Within ML-r2SCAN, Li3NpV2S6 (P-1) is found to have a hole mass of 3.7 m_0.

Within ML-r2SCAN, zinc metavanadate (P1) is found to have a predicted electronic band gap of 2.35 eV.

Within ML-r2SCAN, Fe4Bi2S9 (P1) (temp. 300 K) is found to have a kL (no isotope scattering) of 1.12 W m⁻¹ K⁻¹.

the calcium cyanamide (01-12) [R-3m]/silicon(110) [Fd-3m] interface was studied in ML-r²SCAN+rVV10 with HSE06 band edges, where its barrier height for holes going from CaCN2 to Si equals -2.76 eV.

TiSiSe (P4/nmm) was studied in ML-r²SCAN+rVV10, where its average linear thermal expansivity at T = 300 K equals 11.4 ppm/K.

Within ML-RPBE, a (10-12) slab of KV4S8 (P-3m1) is found to have a DFT-RPBE adsorption energy E_ads of O of 0.76 eV.

a tantalum hemicarbide (0001) [P-3m1] contact to lead titanate (100) [P4mm] was studied in ML-r²SCAN+rVV10 with HSE06 band edges (remark: this method failed a lab check), where its Schottky barrier height for electrons equals 0.21 eV.

Sc2ZrTaN5 (P1) was studied in ML-r2SCAN, where its predicted electronic band gap equals 1.01 eV.

A (1 0 1) slab of Ti2W3N5 (C2) was studied in ML-r2SCAN, where its work function Φ equals 3.81 eV.

Mg on In's site in TiAlInAg2S6 (I-4) was studied in ML-r²SCAN+rVV10 with HSE06 band edges (remark: further charges may be stable), where its trap level Et − Ev (0/-) equals 0.27 eV.

Within ML-r2SCAN, paired C-on-In and In-on-C antisites in InC2 (P-3m1) (charge: 0) is found to have an E_f (close antisite pair) of 4.81 eV.

P on Se's site in SrBeCdSe3 (P-1) was studied in an ML model of the study of a defect (r²SCAN, against HSE06's band edges) (remark: further charges may be stable), where its energy of formation of the defect with the Fermi energy at the gap centre, in the growth limit that favours it equals 0.71 eV.